README: all listed values are machine-learned estimates of what the stated method would give and should not be cited as calculations or measurements. Some random noise has been added.

Within the ML-predicted r2SCAN+rVV10 approximation, the relaxed separation work for W(110) bonded to WSi2(110) (molybdenum disilicide structure) with O impurities at 1.4e15 cm⁻² in between (remark: this method has passed no lab check, and failed one on pairs that react) takes the value 1.9 J/m2.
Evaluating the relaxed work of separation (cost per unit area of detaching the film, with the impurity on the more favourable face) for Sb(0001)/fluorite-type CoSi2(111) with an amount of Cl equivalent to 1.43 ML between film and substrate (remark: this method has passed no lab check, and failed one on pairs that react) with ML-predicted r2SCAN+rVV10 gives 0.46 J/m².
Within the ML-predicted r2SCAN+rVV10 approximation, the relaxed work of adhesion for an interface holding Mg at 0.42 monolayer coverage between Re(0001) and wolframite-type MgWO4(-111) (remark: this method failed a lab check: a work of adhesion's change between two substrates) takes the value 1.2 J/m².
The table lists the ML-predicted r2SCAN+rVV10 relaxed film-substrate work of separation for the Pt(111)/La-ended X1 oxyorthosilicate-type La2SiO5(010) boundary decorated with an amount of F equivalent to 0.60 ML (remark: this method failed a lab check: a work of adhesion's change between two substrates) as 0.9 J/m2.
